Approximate values from a learned model (not first-principles results)

Compound & Method & Remark & Energy of formation [eV per atom] \\
\hline
a-S$_{64}$Sb$_{23}$Si$_{13}$ & ML-r2SCAN+D3 & a learned potential made the glass & -0.38 \\
a-GeSiSbSeS (atomic ratio Ge:Si:Sb:Se:S = 40:12:9:24:15) & ML-r2SCAN+D3 & a learned potential made the glass & -0.11 \\
a-Ta27.3Al1.7O70.9 & ML-r2SCAN & a learned potential made the glass & -2.83 \\
amorphous Mg83Y17 oxynitride with 9% N & ML-r2SCAN & a learned potential made the glass & -2.65 \\
amorphous Al68Mg27Ta5 oxide & ML-r2SCAN & a learned potential made the glass & -3.05 \\
a-GaGeSiSe (atomic ratio Ga:Ge:Si:Se = 24:46:7:23) & ML-r2SCAN+D3 & a learned potential made the glass & -0.22 \\
amorphous Si76Mg24 oxynitride with 34% N & ML-r2SCAN & a learned potential made the glass & -2.21 \\
amorphous Al85Mg12Sb3 oxide & ML-r2SCAN & a learned potential made the glass & -3.03 \\